Surrogate-model predictions

According to ML-HSE06 hybrid DFT, Mn migration by the interstitial mechanism in LaAlO3 (space group R-3c) (rhombohedral, charge +1) has a migration barrier of 1.3 eV.